| Formula | Symmetry | System | Method | Remark | Result |
|---|---|---|---|---|---|
| NaLiRh5ZnAu4In20 | Cm | (100) surface | ML-RPBE | - | adsorption energy of H by RPBE -0.10 eV |
| a-As₆₄Ga₄S₂₀Se₁₂ | - | - | ML-r2SCAN+D3 | a learned potential made the glass | formation energy -0.01 eV/atom |
| monolayer GeS on Pb(110) | - | - | ML-r2SCAN+rVV10 | - | unrelaxed work of separation 0.48 J/m² |
| Re3Lu on amorphous Al2O3 | - | - | ML-DFT (r2SCAN) | a learned potential made the glass | unrelaxed work of separation 2.90 J/m² |